{"compound": "Ba2Nb2O7", "space_group": "Cmcm", "system": "(010) surface", "method": "an ML model of the study of adsorption in HSE06 (starting from r2SCAN+rVV10's structures)", "sulfur adsorption energy calculated with the HSE06 hybrid functional [eV]": 1.45}
{"compound": "YPO3(101) slab", "space_group": "Pnma", "method": "an ML model of the study of adsorption in HSE06 (starting from r2SCAN's structures)", "ΔE_ads(H2O) at the HSE06 level [eV]": -0.84}
{"compound": "Zn2Pt2GaW3(100) slab", "space_group": "P21", "method": "ML-r2SCAN", "r2SCAN-calculated adsorption energy E_ads for CH3 [eV]": 0.45}
{"compound": "Ho2V3Al4(010) slab", "space_group": "Pnma", "method": "ML-RPBE", "energy of nitrogen adsorption with the revised Perdew–Burke–Ernzerhof (RPBE) functional [eV]": -1.97}
{"compound": "Th5BiS4(010) slab", "space_group": "Immm", "method": "ML-RPBE", "energy of nitrogen adsorption with the revised Perdew–Burke–Ernzerhof (RPBE) functional [eV]": -1.29}
{"compound": "TaCr2C2P", "space_group": "P63/mmc", "system": "(10-10) surface", "method": "ML-r2SCAN", "E_ad of H using r²SCAN [eV]": -0.43}
{"compound": "LaAg(110) slab", "space_group": "Pm-3m", "method": "an ML model of the study of adsorption in HSE06+D4 (starting from r2SCAN's structures)", "energy of adsorption of HCOO from the D4-corrected HSE06 hybrid functional [eV]": -3.67}
{"compound": "Cr15Se19", "space_group": "R-3c", "system": "(10-14) surface", "method": "an ML model of the study of adsorption in HSE06 (starting from r2SCAN's structures)", "fluorine adsorption energy calculated with the HSE06 hybrid functional [eV]": -0.61}
{"compound": "Er5Ru19Sn12(10-11) slab", "space_group": "P-62m", "method": "ML-r2SCAN", "r2SCAN-calculated adsorption energy E_ads for H2O [eV]": -0.89}
{"compound": "SnGdPt2(001) slab", "space_group": "Amm2", "method": "an ML model of the study of adsorption in HSE06+D4 (starting from r2SCAN's structures)", "ΔE_N* (HSE06+D4) [eV]": 0.39}
{"compound": "RbScCl4(010) slab", "space_group": "Pbcn", "method": "an ML model of the study of adsorption in HSE06 (starting from r2SCAN's structures)", "hydrogen adsorption energy calculated with the HSE06 hybrid functional [eV]": 1.69}
{"compound": "Ti5CuZn2(101) slab", "space_group": "I4/mmm", "method": "ML-r2SCAN", "r2SCAN-calculated adsorption energy E_ads for CO [eV]": -3.43}
{"compound": "Rh3BiAg2(010) slab", "space_group": "Cmcm", "method": "an ML model of the study of adsorption in HSE06+D4 (starting from r2SCAN's structures)", "energy of adsorption of CO from the D4-corrected HSE06 hybrid functional [eV]": -1.68}
{"compound": "Ti2FePt(102) slab", "space_group": "P4/mmm", "method": "ML-RPBE", "energy of hydrogen adsorption with the revised Perdew–Burke–Ernzerhof (RPBE) functional [eV]": -0.69}
{"compound": "Li2Ni2C", "space_group": "P4/mmm", "system": "(001) surface", "method": "an ML model of the study of adsorption in HSE06+D4 (starting from r2SCAN's structures)", "energy of adsorption of CO from the D4-corrected HSE06 hybrid functional [eV]": -1.56}
{"compound": "Rb2NaRhH6(0001) slab", "space_group": "P-3m1", "method": "ML-RPBE", "energy of oxygen adsorption with the revised Perdew–Burke–Ernzerhof (RPBE) functional [eV]": 1.78}